Estimated by a model fitted to DFT

Task: estimate the ML-estimated r2SCAN+rVV10 result for TaN (10-11) [P-6m2]/hexagonal TaB₂ (0001).
Answer: work of interfacial separation 4.92 J/m^2

Q: What does ML-estimated r2SCAN+rVV10 give for P63/mmc Ta3AlC2(0001) on Fm-3m Li2S(110) (remark: this method failed a lab check: work of separation)?
A: The work of interfacial separation is 1.46 J/m^2.

Q: What does ML-estimated r2SCAN+rVV10 give for fcc Au (111)/AuCu3-type TmIn₃ (110)?
A: The work of interfacial separation is 2.32 J/m^2.

Q: What does ML-estimated r2SCAN+rVV10 give for cubic Co₂MnGa (110)/hexagonal Hf (0001)?
A: The work of interfacial separation is 4.51 J/m^2.

Task: estimate the ML-estimated r2SCAN+rVV10 result for chalcopyrite CuBS₂ (110)/antifluorite Li₂O (111).
Answer: work of interfacial separation 0.31 J/m^2

Q: What does ML-estimated r2SCAN+rVV10 give for cubic LaPt₂ (111)/rhombohedral ZnGeO₃ (0001) (remark: this method failed a lab check: work of separation)?
A: The work of interfacial separation is 2.17 J/m^2.

Q: What does ML-estimated r2SCAN+rVV10 give for P-421c Pd4S(100) on P63/mmc Be(10-10)?
A: The work of interfacial separation is 4.29 J/m^2.

Task: estimate the ML-estimated r2SCAN+rVV10 result for hexagonal Ru (0001)/cubic TaIr₃ (100).
Answer: work of interfacial separation 5.89 J/m^2